{"compound": "Li₆BeO₄", "space_group": "#186", "method": "ML-HSE06", "ε_inf": 2.69}
{"compound": "GaNb₃N₆", "space_group": "#1", "method": "ML-HSE06", "ε_inf": 9.5}
{"compound": "Cs₃SbO₄", "space_group": "#13", "method": "ML-r2SCANh", "ε_inf": 3.07}
{"compound": "In0.25Ga0.75As/In0.5Ga0.5As0.625P0.375 on GaAs0.8125Sb0.1875(001)", "method": "ML-HSE06 with spin–orbit coupling", "remark": "this method failed a lab check", "conduction-band edge of In₀.₅Ga₀.₅As₀.₆₂₅P₀.₃₇₅ above that of In₀.₂₅Ga₀.₇₅As [eV]": 0.10}